The ML-estimated ionisation potential of Br<sub>3</sub>H<sub>5</sub>OP<sub>2</sub>Si is close to 6.53 electron volts.